Surrogate-model predictions

Pnma NiGe(011) on Cmcm YGe(001) was studied in surrogate r²SCAN+rVV10, where its work per unit area to separate the interface into two free surfaces equals 2.19 J m⁻².